| crystal | functional | remark | electron barrier from the first layer into the second [eV] |
|---|---|---|---|
| interface of MgTe with Mg0.5Cd0.5Te, coherently strained to (001)-oriented CdTe | ML-HSE06 + spin-orbit coupling | this method failed a lab check | -0.6 |